ML-r²SCAN predicts that Cu₁₉Ge (No. 123) has a formation energy of 0.0 eV/atom. ML-HSE gives the (010) surface of La4N2Se2O (C2/m) (from the bulk band edges) a VBM depth below vacuum of 3.9 eV. ML-r²SCAN gives amorphous germanium-silicon-selenium (11 at.% Ge, 5 at.% Si and 84 at.% Se) (remark: a learned potential made the glass) a dielectric constant κ (static) of 8. ML-r²SCAN+rVV10 predicts that Hg₃NiIn₃CsAs₇ (No. 12) has a shear modulus of 15 GPa.